a-Y-P-O (cation ratio Y:P = 78:22) | ML-r2SCAN with HSE06's shift (remark: a learned potential made the glass; this method failed a lab check) | predicted optical band gap (Tauc) 5.74 eV
amorphous Hf56Zr24Al20 oxynitride with 19% N | ML-r2SCAN with HSE06's shift (remark: a learned potential made the glass; this method failed a lab check) | predicted optical band gap (Tauc) 3.93 eV
a-Sb-S-As-Ge (24 at.% S, 14 at.% As and 7 at.% Ge, balance Sb) | ML-r2SCAN with HSE06's shift (remark: a learned potential made the glass; this method failed a lab check) | predicted optical band gap (Tauc) 0.37 eV
amorphous zinc bismuth tantalum oxide (Zn0.65Bi0.17Ta0.18O1.355) | ML-r2SCAN with HSE06's shift (remark: a learned potential made the glass; this method failed a lab check) | predicted optical band gap (Tauc) 3.50 eV
amorphous hafnium silicon tantalum oxide (Hf0.58Si0.37Ta0.05O2.025) | ML-r2SCAN with HSE06's shift (remark: a learned potential made the glass; this method failed a lab check) | predicted optical band gap (Tauc) 5.54 eV
amorphous hafnium lanthanum zirconium silicon oxide (Hf0.65La0.15Zr0.12Si0.08O1.925) | ML-r2SCAN with HSE06's shift (remark: a learned potential made the glass; this method failed a lab check) | predicted optical band gap (Tauc) 5.48 eV
amorphous Sn54Mg20W15Si11 oxide | ML-r2SCAN with HSE06's shift (remark: a learned potential made the glass; this method failed a lab check) | predicted optical band gap (Tauc) 3.62 eV
a-Si-Ga-O (cation ratio Si:Ga = 85:15) | ML-r2SCAN with HSE06's shift (remark: a learned potential made the glass; this method failed a lab check) | predicted optical band gap (Tauc) 5.85 eV
amorphous magnesium boron germanium oxide (Mg0.61B0.21Ge0.18O1.285) | ML-r2SCAN with HSE06's shift (remark: a learned potential made the glass; this method failed a lab check) | predicted optical band gap (Tauc) 4.70 eV
amorphous aluminum tellurium titanium oxide (Al0.61Te0.25Ti0.14O1.695) | ML-r2SCAN with HSE06's shift (remark: a learned potential made the glass; this method failed a lab check) | predicted optical band gap (Tauc) 4.04 eV
a-Sn-Nb-P-O (cation ratio Sn:Nb:P = 91:5:4) | ML-r2SCAN with HSE06's shift (remark: a learned potential made the glass; this method failed a lab check) | predicted optical band gap (Tauc) 2.51 eV
a-Se-Te-Ge (19 at.% Te and 18 at.% Ge, balance Se) | ML-r2SCAN with HSE06's shift (remark: a learned potential made the glass; this method failed a lab check) | predicted optical band gap (Tauc) 1.30 eV